Neural-network predictions for known or invented materials (not calculations).

ML-r²SCAN with hybrid band edges predicts that the amorphous ZnO/monolayer WS₂ heterojunction (remark: a learned potential made the glass; this method failed a lab check) has a conduction-edge offset (insulator minus the semiconductor) of 0.07 eV.
ML-r²SCAN with hybrid band edges predicts that the amorphous Mg₀.₆Zr₀.₄O₁.₄/SiGe₃ heterojunction (remark: a learned potential made the glass; this method failed a lab check) has a conduction-edge offset (insulator minus the semiconductor) of 2.33 eV.
ML-r²SCAN with hybrid band edges predicts that the amorphous Mg₀.₉Ti₀.₁O₁.₁/4H-SiC heterojunction (remark: a learned potential made the glass; this method failed a lab check) has a conduction-edge offset (insulator minus the semiconductor) of 0.14 eV.
ML-r²SCAN with hybrid band edges predicts that amorphous B0.9La0.1O1.5 on Ge (remark: a learned potential made the glass; this method failed a lab check) has a conduction-edge offset (insulator minus the semiconductor) of 4.57 eV.
ML-r²SCAN with hybrid band edges predicts that the amorphous HfO₂/InGaSb₂ heterojunction (remark: a learned potential made the glass; this method failed a lab check) has a conduction-edge offset (insulator minus the semiconductor) of 2.96 eV.
ML-r²SCAN with hybrid band edges gives amorphous LaInO3 on GaN (remark: a learned potential made the glass; this method failed a lab check) a conduction-edge offset (insulator minus the semiconductor) of -0.18 eV.
ML-r²SCAN with hybrid band edges gives the amorphous Nb₀.₇Hf₀.₃O₂.₃₅/Ge heterojunction (remark: a learned potential made the glass; this method failed a lab check) a conduction-edge offset (insulator minus the semiconductor) of 1.31 eV.
ML-r²SCAN with hybrid band edges gives the amorphous TiO₂/Ge heterojunction (remark: a learned potential made the glass; this method failed a lab check) a conduction-edge offset (insulator minus the semiconductor) of 1.06 eV.
ML-r²SCAN with hybrid band edges gives the amorphous N₀.₈Zr₀.₂O₁.₆/monolayer MoS₂ heterojunction (remark: a learned potential made the glass; this method failed a lab check) a conduction-edge offset (insulator minus the semiconductor) of 1.36 eV.
ML-r²SCAN with hybrid band edges predicts that the amorphous Al₀.₆Si₀.₄O₁.₂₄N₀.₃₁/4H-SiC heterojunction (remark: a learned potential made the glass; this method failed a lab check) has a conduction-edge offset (insulator minus the semiconductor) of 1.45 eV.
ML-r²SCAN with hybrid band edges predicts that the amorphous Ga₀.₆Mg₀.₄O₁.₃/4H-SiC heterojunction (remark: a learned potential made the glass; this method failed a lab check) has a conduction-edge offset (insulator minus the semiconductor) of -0.67 eV.
ML-r²SCAN with hybrid band edges gives amorphous La0.6B0.4O1.5 on Ga2AsSb (remark: a learned potential made the glass; this method failed a lab check) a conduction-edge offset (insulator minus the semiconductor) of 3.00 eV.
ML-r²SCAN with hybrid band edges gives amorphous La0.8Y0.2O1.5 on GaN (remark: a learned potential made the glass; this method failed a lab check) a conduction-edge offset (insulator minus the semiconductor) of 1.65 eV.
ML-r²SCAN with hybrid band edges predicts that the amorphous Y₀.₇B₀.₃O₁.₂₉N₀.₁₄/GaN heterojunction (remark: a learned potential made the glass; this method failed a lab check) has a conduction-edge offset (insulator minus the semiconductor) of 1.97 eV.
ML-r²SCAN with hybrid band edges predicts that the amorphous Al₂Hf₂O₇/InAs heterojunction (remark: a learned potential made the glass; this method failed a lab check) has a conduction-edge offset (insulator minus the semiconductor) of 3.62 eV.
ML-r²SCAN with hybrid band edges predicts that the amorphous N₀.₈Mg₀.₂O₂.₂/GaAs heterojunction (remark: a learned potential made the glass; this method failed a lab check) has a conduction-edge offset (insulator minus the semiconductor) of 2.35 eV.
ML-r²SCAN with hybrid band edges gives the amorphous SiₓTi₁₋ₓO₂ (x = 0.8)/4H-SiC heterojunction (remark: a learned potential made the glass; this method failed a lab check) a conduction-edge offset (insulator minus the semiconductor) of 1.52 eV.
ML-r²SCAN with hybrid band edges predicts that the amorphous Dy₀.₆Y₀.₄O₁.₅/4H-SiC heterojunction (remark: a learned potential made the glass; this method failed a lab check; 4f levels left out) has a conduction-edge offset (insulator minus the semiconductor) of -0.20 eV.
ML-r²SCAN with hybrid band edges gives the amorphous Sn₀.₈B₀.₂O₁.₃₈N₀.₃₅/monolayer WSe₂ heterojunction (remark: a learned potential made the glass; this method failed a lab check) a conduction-edge offset (insulator minus the semiconductor) of -0.66 eV.
ML-r²SCAN with hybrid band edges predicts that the amorphous Dy₀.₆Hf₀.₄O₁.₄/GaN heterojunction (remark: a learned potential made the glass; this method failed a lab check; 4f levels left out) has a conduction-edge offset (insulator minus the semiconductor) of 1.45 eV.
ML-r²SCAN with hybrid band edges predicts that the amorphous Ba₀.₇Zr₀.₃O₁.₃/Si heterojunction (remark: a learned potential made the glass; this method failed a lab check) has a conduction-edge offset (insulator minus the semiconductor) of 1.22 eV.
ML-r²SCAN with hybrid band edges predicts that amorphous Ti0.9Nb0.1O1.25N0.53 on 4H-SiC (remark: a learned potential made the glass; this method failed a lab check) has a conduction-edge offset (insulator minus the semiconductor) of -0.85 eV.
ML-r²SCAN with hybrid band edges gives the amorphous Al₀.₇Si₀.₃ON₀.₄₃/monolayer WS₂ heterojunction (remark: a learned potential made the glass; this method failed a lab check) a conduction-edge offset (insulator minus the semiconductor) of 1.75 eV.
ML-r²SCAN with hybrid band edges predicts that the amorphous HfₓSn₁₋ₓO₂ (x = 0.6)/GaN heterojunction (remark: a learned potential made the glass; this method failed a lab check) has a conduction-edge offset (insulator minus the semiconductor) of 0.31 eV.
ML-r²SCAN with hybrid band edges gives the amorphous Ga₀.₆Ba₀.₄O₁.₃/4H-SiC heterojunction (remark: a learned potential made the glass; this method failed a lab check) a conduction-edge offset (insulator minus the semiconductor) of -0.18 eV.
ML-r²SCAN with hybrid band edges gives the amorphous Sc₀.₇La₀.₃O₁.₅/monolayer WS₂ heterojunction (remark: a learned potential made the glass; this method failed a lab check) a conduction-edge offset (insulator minus the semiconductor) of 3.04 eV.
ML-r²SCAN with hybrid band edges predicts that amorphous Al1O1.09N0.27 on Ge (remark: a learned potential made the glass; this method failed a lab check) has a conduction-edge offset (insulator minus the semiconductor) of 2.39 eV.
ML-r²SCAN with hybrid band edges predicts that the amorphous SiSrO₃/InGaAs₂ heterojunction (remark: a learned potential made the glass; this method failed a lab check) has a conduction-edge offset (insulator minus the semiconductor) of 3.29 eV.
ML-r²SCAN with hybrid band edges predicts that amorphous B2Hf2O7 on InP (remark: a learned potential made the glass; this method failed a lab check) has a conduction-edge offset (insulator minus the semiconductor) of 3.38 eV.
ML-r²SCAN with hybrid band edges gives the amorphous La₀.₆Al₀.₄O₁.₂₉N₀.₁₄/monolayer WSe₂ heterojunction (remark: a learned potential made the glass; this method failed a lab check) a conduction-edge offset (insulator minus the semiconductor) of 2.61 eV.
ML-r²SCAN with hybrid band edges gives the amorphous B₀.₈La₀.₂S₁.₅/GaN heterojunction (remark: a learned potential made the glass; this method failed a lab check) a conduction-edge offset (insulator minus the semiconductor) of 2.15 eV.
ML-r²SCAN with hybrid band edges predicts that amorphous Ho2O3 on GaN (remark: a learned potential made the glass; this method failed a lab check; 4f levels left out) has a conduction-edge offset (insulator minus the semiconductor) of 1.23 eV.